Properties predicted by machine learning for known or invented materials (not calculations).

With ML-DFT (r2SCAN), we obtain for Sr₅Ga₂C₄ (space group No. 64) (remark: without LO-TO splitting) a highest optical phonon frequency at Γ of 1130 cm^-1.

Calculations on MoPb2 (space group R3m) with ML-HSE06+D3 (remark: without LO-TO splitting) yield a highest optical phonon frequency at Γ of 235 cm^-1.

With ML-r2SCAN+U, we obtain for Fr2RbCrNi2Ag2F13 (space group P-1) (remark: without LO-TO splitting) a highest optical phonon frequency at Γ of 527 cm^-1.

Calculations on K₂LiU₃MnCrO₁₃ (space group No. 3) with ML-r2SCAN+U (remark: without LO-TO splitting) yield a highest optical phonon frequency at Γ of 773 cm^-1.

With ML-DFT (r2SCAN), we obtain for Ba2YScNi2Bi2P20 (space group Pm) (remark: without LO-TO splitting) a highest optical phonon frequency at Γ of 487 cm^-1.

With ML-DFT (r2SCAN), we obtain for CaNb4N6 (space group P4/mmm) (remark: without LO-TO splitting) a highest optical phonon frequency at Γ of 737 cm^-1.

With ML-DFT (r2SCAN), we obtain for Ac₂W₃O₁₂ (space group No. 230) (remark: without LO-TO splitting) a highest optical phonon frequency at Γ of 986 cm^-1.

Calculations on AlCr2GaIr2Ru2 (space group P1) with ML-DFT (r2SCAN) (remark: without LO-TO splitting) yield a highest optical phonon frequency at Γ of 315 cm^-1.

With ML-r2SCAN+rVV10, we obtain for AgSn₄O₇F₈ (space group No. 1) (remark: without LO-TO splitting) a highest optical phonon frequency at Γ of 1132 cm^-1.

With ML-r2SCANh, we obtain for MgCd₂Si₃Ag₆Se₃S₉ (space group No. 166) (remark: without LO-TO splitting) a highest optical phonon frequency at Γ of 544 cm^-1.

Calculations on NiNaTe₄ (space group No. 12) with ML-r2SCAN+rVV10 (remark: without LO-TO splitting) yield a highest optical phonon frequency at Γ of 213 cm^-1.

With ML-r2SCAN+U, we obtain for Cr₂YCo₂TlO₇ (space group No. 46) (remark: without LO-TO splitting) a highest optical phonon frequency at Γ of 728 cm^-1.

With ML-r2SCAN+U, we obtain for SrNiBi₄F₁₆ (space group No. 70) (remark: without LO-TO splitting) a highest optical phonon frequency at Γ of 491 cm^-1.

With ML-DFT (r2SCAN), we obtain for FrEu₃H₆RuF₁₈ (space group No. 166) (remark: without LO-TO splitting) a highest optical phonon frequency at Γ of 2821 cm^-1.

With ML-DFT (r2SCAN), we obtain for GaVSiO5 (space group Pnma) (remark: without LO-TO splitting) a highest optical phonon frequency at Γ of 1066 cm^-1.

With ML-r2SCAN+rVV10, we obtain for Re₂Te (space group No. 129) (remark: without LO-TO splitting) a highest optical phonon frequency at Γ of 227 cm^-1.